Values estimated by a neural network for materials that may not exist:

When Fr2PdRh4O9 [C2] is calculated with ML-HSE06, the estimated band gap is 2.09 eV.

When B1 Mn3 O12 Tl9 [P1] is calculated with ML-HSEsol, the estimated band gap is 1.38 eV.

We ran ML-HSE06 on C7H9NO2Se [P1] and found that its estimated band gap is 4.17 eV.

We ran ML-HSEsol on Ag1 As2 Ce1 Na1 [P-3m1] and found that its estimated band gap is 0.93 eV.

When Sr2Fe3CoSbO10 [P-1] is calculated with ML-HSE06, the estimated band gap is 2.99 eV.

When Ca1 Hf2 Ni1 O7 [Cmcm] is calculated with ML-HSE06, the estimated band gap is 1.74 eV.

When B6 Ga3 O22 Sc3 Si2 [R-3] is calculated with ML-GW (G0W0 from r2SCAN), the estimated band gap is 7.63 eV.

We ran ML-HSE06 on Ba2SrZnMo4O12 [P1] and found that its estimated band gap is 0.92 eV.

When F16 Ga2 Sr5 [Ccce] is calculated with ML-HSE06, the estimated band gap is 8.63 eV.

When O1 Se3 Zr2 [P-3m1] is calculated with ML-DD-RSH-CAM with spin-orbit coupling, the estimated band gap is 1.23 eV.

We ran ML-HSE06 on Cr16 Ge15 O56 Se1 [R-3m] and found that its estimated band gap is 2.81 eV.

When Ba2 O6 Ra2 Si1 [R-3c] is calculated with ML-HSE06, the estimated band gap is 3.81 eV.

We ran ML-HSE06 on Cr1 Mn2 Si6 [C222] and found that its estimated band gap is 1.04 eV.

When copper arsenate (Cu3(AsO4)2) [P21/c] is calculated with ML-HSE06, the estimated band gap is 3.77 eV.

We ran ML-HSE06 on Fe1 Li1 Sb1 [P4/nmm] and found that its estimated band gap is 0.13 eV.

We ran ML-HSE06 on Cr1 Ni1 O6 Te1 [P-31c] and found that its estimated band gap is 1.94 eV.